Estimated by a model fitted to DFT

crystal, symmetry, system, theory, migration barrier [eV]
ZrO2, P42/nmc, "Ge migration by the vacancy mechanism, tetragonal, on Zr's site, paired with a vacancy of Zr, charge -4", ML-predicted HSE06 hybrid DFT, 2.88
lanthanum aluminate, "R-3c, rhombohedral", "Hf diffusing interstitially, rhombohedral, charge state +2", ML-estimated HSE06 hybrid DFT, 2.3